Surrogate-model predictions

tetragonal IrO₂(100) on orthorhombic Pd₃S(001) was studied in ML-estimated r2SCAN+rVV10, where its work of interfacial separation equals 2.16 J m⁻².